orthorhombic SnHf2Si (1 0 0) surface (Pmma); ML-r2SCAN meta-GGA; surface energy: 1.08 J/m²
P63/mcm Zr5Al3C(10-10) on Fm-3m CaO(100); ML-r2SCAN+rVV10 with HSE06 band edges (remark: this method failed a lab check); electron barrier: 1.38 eV
tetragonal AgCeKTe4 (P4/nmm); ML-HSE06 hybrid DFT; estimated band gap: 0.00 eV
orthorhombic AlZnCuGa (Pmmm); ML-r2SCAN meta-GGA; plasma frequency: 9.25 eV
Ta4CN3 (P2/c), (010) surface; ML-r2SCAN meta-GGA; surface energy: 1.82 J/m²
Ta5Si3 on AlGaN2(0001); ML-r2SCAN with HSE06 band edges (remark: this method failed a lab check); electron barrier: 1.73 eV
Si0.46875Ge0.53125/Si0.9375Sn0.0625 on Si(001); ML-HSE06 + spin-orbit coupling (remark: this method failed a lab check); hole barrier from the first layer into the second: 0.29 eV
YRh/InAlAs2(001) stack; ML-r2SCAN meta-GGA; interface energy: -0.28 J/m²
LaAlxSc1−xO3 (x = 0.5)/NaSbO3 heterojunction on a (001) SrTiO3 substrate; an ML model of a dielectric-dependent hybrid + spin-orbit coupling (remark: this method failed a lab check); hole barrier from the first layer into the second: 0.67 eV
Nd3NiGaSe7 (P63), (10-10) surface; ML-r2SCAN meta-GGA (remark: 4f levels left out); ionization potential: 5.51 eV
hexagonal Rb4Na4P4PdSe14 (P6_3); ML-r2SCAN+rVV10 (remark: without LO-TO splitting); top optical phonon: 476 cm⁻¹
glassy (Si0.77Ti0.23)O2; an ML model of a learned potential; density: 2.41 g/cm³
InxAl1−xSb (x = 0.9375)/CdTe heterojunction on a (001) CdS0.1875Te0.8125 substrate; ML-HSE06 + spin-orbit coupling (remark: this method failed a lab check); electron barrier from the first layer into the second: 0.32 eV
glassy Ge-Na-O (cation ratio Ge:Na = 55:45); ML-r2SCAN meta-GGA (remark: a learned potential made the glass); static dielectric constant: 7.8
monoclinic IrCoBi2Se2 (1 0 0) surface (P2_1), from the bulk band edges; ML-HSE06 hybrid DFT; ionization potential: 5.02 eV
Sr2Ta2O7 (C2/m); ML-r2SCAN meta-GGA; bulk modulus: 75 GPa
cubic KMgF3(100)/cubic TiPtSn(110) heterostructure; ML-r2SCAN+rVV10 with HSE06 band edges; valence offset (film less substrate): -5.97 eV
amorphous Ir59La30Sr11 oxynitride with 39% N; ML-r2SCAN meta-GGA (remark: a learned potential made the glass); static dielectric constant: 19.7
trigonal IrBi2Sn7Cd7Sr7 (P3m1); ML-r2SCAN meta-GGA; bulk modulus: 43.6 GPa
rhombohedral Rh6Ag10Co3Al12Mg9 (R-3m); ML-r2SCAN meta-GGA; shear modulus: 51 GPa
SrAtF (P4/nmm); ML-r2SCAN+rVV10; hole mass: 1.01 m_e
trigonal RhCo2 (P-3m1); ML-r2SCAN+rVV10; energy of formation: 0.04 eV per atom
β-In2O3/β-Al1.5In0.25Ga0.25O3 on β-In0.25Ga1.75O3(−201); an ML model of a dielectric-dependent hybrid + spin-orbit coupling (remark: this method failed a lab check); electron barrier from the first layer into the second: 1.73 eV
monolayer α-In2Se3 (octahedral In down) on Rh(100); ML-r2SCAN+rVV10 with HSE06 band edges (remark: this method failed a lab check); electron barrier: -0.05 eV